Ra3CaTa2O9 (P-3m1) by ML-HSE06, on the structure from r2SCAN => high-frequency dielectric constant (HSE06) 4.04
triclinic CaSi$_2$O$_5$, for T = 300 K by ML-DFT (r2SCAN) => lattice contribution to thermal conductivity in the isotopically pure limit 7.9 W/m-K